Surrogate-model predictions

[surrogate r²SCAN+rVV10] Ta(110) deposited on zinc blende-type SiC(110) (remark: this method failed its lab check): ideal work of separation (W_sep) = 4.07 J/m²
[surrogate r²SCAN+rVV10] ZrH2(101) (I4/mmm) grown on Cu2CdGeSe4(001) (I-42m) (remark: this method failed a lab check: work of separation): separation work = 1.02 J/m²
[surrogate r²SCAN+rVV10] LiZnP(110) (F-43m) grown on Rb2O(110) (Fm-3m): separation work = 1.03 J/m²
[surrogate r²SCAN+rVV10] Nb3Pt(100) (Pm-3n) grown on NiSi3P4(100) (I-42m) (remark: this method failed a lab check: work of separation): separation work = 3.97 J/m²
[surrogate r²SCAN+rVV10] ZrTe(11-20) (P-6m2) grown on InBO3(10-14) (R-3c) (remark: this method failed a lab check: work of separation): separation work = 1.49 J/m²
[surrogate r²SCAN+rVV10] V3Sn(111) (Pm-3n) grown on LaSn3(111) (Pm-3m): separation work = 2.77 J/m²
[surrogate r²SCAN+rVV10] HoHg(100) (Pm-3m) grown on TmAu(100) (Pm-3m): separation work = 3.26 J/m²
[surrogate r²SCAN+rVV10] Ni3B(010) (Pnma) grown on Ga2O3(0001) (R-3c) (remark: this method failed a lab check: work of separation): separation work = 2.65 J/m²
[surrogate r²SCAN+rVV10] Hf5Ge3(10-10) (P6_3/mcm) grown on TiAl(110) (P4/mmm): separation work = 3.52 J/m²
[surrogate r²SCAN+rVV10] Mg3Sb2(10-11) (P-3m1) grown on SnF3(100) (Fm-3m): separation work = 0.58 J/m²
[surrogate r²SCAN+rVV10] Pm-3m ScPt3(111) on P3121 AlPO4(0001) (remark: this method failed a lab check: work of separation): separation work = 1.73 J/m²
[surrogate r²SCAN+rVV10] LaMg(110) (Pm-3m) grown on AlInN2(100) (Pmc2_1) [wurtzite (11-20)] (remark: this method failed a lab check: work of separation): separation work = 2.56 J/m²
[surrogate r²SCAN+rVV10] InF3(10-14) (R-3c) grown on K2Pt(110) (Fm-3m): separation work = 1.72 J/m²
[surrogate r²SCAN+rVV10] I4/mcm Mo2B(211) on P3121 Te(10-10) (remark: this method failed a lab check: work of separation): separation work = 2.43 J/m²
[surrogate r²SCAN+rVV10] Rh2S3(001) (Pbcn) grown on Cs2GeF6(110) (Fm-3m): separation work = 0.4 J/m²
[surrogate r²SCAN+rVV10] NdCd(100) (Pm-3m) grown on Pt(111) (Fm-3m): separation work = 4.55 J/m²
[surrogate r²SCAN+rVV10] TiSb2(101) (I4/mcm) grown on LaMg(110) (Pm-3m): separation work = 2 J/m²
[surrogate r²SCAN+rVV10] RuO2(110) (P4_2/mnm) grown on MgAu(100) (Pm-3m): separation work = 3.75 J/m²
[surrogate r²SCAN+rVV10] Pmmn Cu3Al(100) on P63/mmc Pt2B(10-10): separation work = 3.3 J/m²
[surrogate r²SCAN+rVV10] R-3m Ti8C5(0001) on Fm-3m Ag(100): separation work = 3.29 J/m²
[surrogate r²SCAN+rVV10] CuZn(110) deposited on MgO(001) (remark: this method failed a lab check: a work of adhesion's change between two substrates): ideal work of separation (W_sep) = 0.64 J/m²
[surrogate r²SCAN+rVV10] Ir(001) deposited on ZnWO4(010) (remark: this method failed a lab check: a work of adhesion's change between two substrates): ideal work of separation (W_sep) = 1.13 J/m²
[surrogate r²SCAN+rVV10] Na2O(111) (Fm-3m) grown on K2S(111) (Fm-3m): separation work = 0.31 J/m²
[surrogate r²SCAN+rVV10] Fd-3m LiGa(110) on Cmcm Ta3N5(001) (remark: this method failed a lab check: work of separation): separation work = 1.86 J/m²
[surrogate r²SCAN+rVV10] Co2Al9(011) (P2_1/c) grown on TcP3(100) (Pnma) (remark: this method failed a lab check: work of separation): separation work = 2.5 J/m²
[surrogate r²SCAN+rVV10] PrPt2(111) (Fd-3m) grown on MoO2(010) (P2_1/c): separation work = 3.07 J/m²
[surrogate r²SCAN+rVV10] TaP(103) (I4_1md) grown on Ca2PI(0001) (R-3m) (remark: this method failed a lab check: work of separation): separation work = 0.23 J/m²
[surrogate r²SCAN+rVV10] V2C(010) (Pbcn) grown on Mg4Ta2O9(0001) (P-3c1) (remark: this method failed a lab check: work of separation): separation work = 1.49 J/m²
[surrogate r²SCAN+rVV10] CdF2(111) (Fm-3m) grown on CrI3(0001) (R-3): separation work = 0.33 J/m²
[surrogate r²SCAN+rVV10] Im-3m Ta(110) on P63mc CdS(0001)B (remark: this method failed a lab check: work of separation): separation work = 3.15 J/m²
[surrogate r²SCAN+rVV10] MgCu2(110) (Fd-3m) grown on ZnCN2(110) (I-42d) (remark: this method failed a lab check: work of separation): separation work = 1.08 J/m²
[surrogate r²SCAN+rVV10] Fm-3m ScN(100) on P63mc BeO(11-20): separation work = 2.48 J/m²